Machine-learning estimates for real and hypothetical materials.

With ML-r2SCAN, we obtain for Fe3Th3Sn2 (Cmmm, #65) a size of the spin polarisation at Fermi level of 1 %.

With ML-r2SCAN, we obtain for Ca2PdRhSb (P4/mmm) a daylight through a 10 nm film of 36 %.